Approximate values from a learned model for materials that may not exist (not calculations)

We ran ML-r2SCAN+rVV10 on Mo(110) on C(001) (diamond structure) (remark: this method failed a lab check) and found that its work of separation is 4.42 J/m^2.
When Cu on Sn's site in In2SnO5 (Cmcm) (in the growth that favours it most) is calculated with ML-r2SCAN with HSE06 band edges (remark: further charges may be stable), the midgap formation energy is 2.17 eV.